Surrogate-model predictions

crystal; theory; remark; W_sep [J/m²]
TiTe2(0001) [P-3m1] grown on YNi2(100) [Fd-3m]; ML-predicted r2SCAN+rVV10; -; 1.62
CoAl(110) [Pm-3m] grown on Ir(100) [Fm-3m]; ML-predicted r2SCAN+rVV10; -; 5.51
Zn(0001) on Si-ended Mo5Si3(110) (W5Si3 structure); ML-predicted r2SCAN+rVV10; this method has passed no lab check, and failed one on pairs that react; 1.82
V3S(100) [I-42m] grown on HfN(100) [Fm-3m]; ML-predicted r2SCAN+rVV10; -; 3.47
NiAs(10-11) [P63/mmc] grown on ZnSe(110) [F-43m]; ML-predicted r2SCAN+rVV10; this method failed a lab check: work of separation; 0.43
MgPd(111) [Pm-3m] grown on MoSe2(0001) [P63/mmc]; ML-predicted r2SCAN+rVV10; this method failed a lab check: work of separation; 1.01
ScAs(100) [Fm-3m] grown on Ti5Si3(10-10) [P63/mcm]; ML-predicted r2SCAN+rVV10; -; 2.55
GaP(111)B [F-43m] grown on KYS2(0001) [R-3m]; ML-predicted r2SCAN+rVV10; -; 0.69
RbAu(110) [Pm-3m] grown on ZnCN2(110) [I-42d]; ML-predicted r2SCAN+rVV10; -; 0.61
Tl(0001) on BaF2(111) (fluorite structure); ML-predicted r2SCAN+rVV10; this method failed a lab check: a work of adhesion's change between two substrates; 0.36
Pnma LaGaO3(100) on Pm-3m CsPbCl3(110); ML-predicted r2SCAN+rVV10; -; 0.91
Pm-3m ScRh3(111) on F-43m GaP(110); ML-predicted r2SCAN+rVV10; this method failed a lab check: work of separation; 2.72